formula, symmetry, case, functional, remark, result
AgTe2Cl bilayer, -, -, ML-r²SCAN+rVV10, this method failed a lab check, work of separation 0.370 J/m²
AlAgMgHgS4, I-4, -, ML-r²SCANh, -, predicted VBM–CBM gap 2.37 eV
"Fe5Si3 contact on Si(100), with segregated W", -, -, ML-r²SCAN with HSE06 band edges, this method failed a lab check, n-type SBH 0.57 eV
Y6Mg2Ga, P321, -, ML-r2SCAN meta-GGA, -, formation energy from the elements -0.16 eV atom⁻¹
Ba3Sb2P4, P-1, -, ML-r2SCAN meta-GGA, -, formation energy from the elements -0.91 eV atom⁻¹
calcium metaniobate, P-31m, (0001) face, ML-r2SCAN meta-GGA, -, ionization potential 6.13 eV
HfAg2Zn3, P6/mmm, (10-10) surface, ML-r2SCAN meta-GGA, -, surface energy γ 1.32 J/m²
"SiGe (Ge fraction 0.96875)/AlGaAs (Al fraction 0.4375) heterostructure, (001) orientation, at the in-plane lattice constant of Si0.5Ge0.5", -, -, ML-HSE06 + SOC, this method failed a lab check, valence band offset ΔEv (positive if lower in Al0.4375Ga0.5625As) 0.84 eV
SiAsTe3, R-3, at 300 K, ML-r²SCAN+rVV10, -, κL (isotopically pure) 1.51 W m-1 K-1
Cs3Te22, I4/m, -, ML-r2SCAN meta-GGA, -, B0 16.5 GPa
hexagonal CdS(10-10)/tetragonal Sr4P2O(001), -, -, ML-r²SCAN+rVV10 with HSE06 band edges, -, valence band offset ΔEv (positive if lower in Sr4P2O) -1.19 eV
LuAu3In2, P-3m1, (0001) face, ML-RPBE, -, ΔE_H (RPBE) 0.36 eV
K2CdO2, Pbcn, O vacancy (V_{O}), ML-DD-RSH-CAM, further charges may be stable, transition level ε(-/0) measured from the VBM 4.46 eV
ScAsS3, P-1, -, ML-r²SCAN+rVV10, -, electron effective mass m* 0.74 mₑ
Zr3Mn2, P4/mbm, (201) face, ML-r2SCAN meta-GGA, -, vacuum work function 3.73 eV
CsVF3, P63mc, -, ML-r²SCAN+U, -, modulus of rigidity 22.1 GPa